Compound	Functional	Remark	Work of separation [J/m^2]
orthorhombic Cr3C2 (001) covered by orthorhombic CaNb2O4 (010)	ML-r2SCAN+rVV10	this method failed a lab check	1.52
TiO2 (112) (I4_1/amd) covered by rhombohedral Ti5Al2C3 (0001)	ML-r2SCAN+rVV10	this method failed a lab check	3.20